Machine-learning estimates for possibly hypothetical materials (not simulated directly):

Compound; Space group; Functional; Result
tetragonal LaFeAsO; P4/nmm, No. 129; ML-DFT-r2SCAN; ε(0) 27.0
triclinic Ac3Hf2ZrSb3O18; P-1, No. 2; ML-r²SCAN+rVV10; bulk modulus K 141 GPa
monoclinic RbNaWS4; Cm, No. 8; ML-r²SCAN and r²SCAN+rVV10; ε(0) 7.0
tetragonal HfTiAg2Sn6Au5; I4mm, No. 107; ML-DFT-r2SCAN; electron-phonon resistivity at 300 K 36.9 uOhm cm